{"compound": "monoclinic Br8 Li2 Na4 Pb1", "space_group": "C2/m, monoclinic", "method": "ML-r²SCAN+rVV10", "formation energy per atom [eV per atom]": -1.6}
{"compound": "Sn(OH)Br", "space_group": "P3", "method": "ML-r²SCAN+rVV10", "formation energy per atom [eV per atom]": -1.1}
{"compound": "triclinic Cs1 F6 Na1 Rb1 Tl1", "space_group": "P-1, triclinic", "method": "ML-r2SCAN", "formation energy per atom [eV per atom]": -2.6}
{"compound": "Ba2Sc6Ge", "space_group": "C2/m", "method": "ML-r2SCAN", "formation energy per atom [eV per atom]": -0.1}
{"compound": "tetragonal Bi6 Li3 U1 Y2", "space_group": "P4/nmm, tetragonal", "method": "ML-r2SCAN", "formation energy per atom [eV per atom]": -0.7}
{"compound": "Li4Tc2S9", "space_group": "P-3c1", "method": "ML-r2SCAN", "formation energy per atom [eV per atom]": -0.8}
{"compound": "Sc6Co5Ga", "space_group": "Immm", "method": "ML-r2SCAN", "formation energy per atom [eV per atom]": -0.4}
{"compound": "tetragonal Bi2 N1 Sb1 Y5", "space_group": "P4/mmm, tetragonal", "method": "ML-r2SCAN", "formation energy per atom [eV per atom]": -1.2}
{"compound": "triclinic F6 Lu1 Sc1", "space_group": "P-1, triclinic", "method": "ML-r²SCAN+U", "formation energy per atom [eV per atom]": -3.9}
{"compound": "monoclinic S5 Sc2", "space_group": "P2_1/c, monoclinic", "method": "ML-r2SCAN", "formation energy per atom [eV per atom]": -1.5}
{"compound": "SrYGa3O7", "space_group": "Cmm2", "method": "ML-r2SCAN", "formation energy per atom [eV per atom]": -2.7}
{"compound": "trigonal K2 O3 Se1 Zn1 Zr1", "space_group": "P3m1, trigonal", "method": "ML-r2SCAN", "formation energy per atom [eV per atom]": -2.2}
{"compound": "NiCuAl", "space_group": "P4mm", "method": "ML-r2SCAN", "formation energy per atom [eV per atom]": -0.4}
{"compound": "monoclinic Ba10 Cu5 Mo4 O30 W1", "space_group": "C2/m, monoclinic", "method": "ML-r2SCAN", "formation energy per atom [eV per atom]": -2.4}
{"compound": "Ni2Rh2Pb", "space_group": "Fdd2", "method": "ML-r2SCAN", "formation energy per atom [eV per atom]": 0.1}
{"compound": "cubic Mg1 O4 S1", "space_group": "F-43m, cubic", "method": "ML-r2SCAN", "formation energy per atom [eV per atom]": -2.0}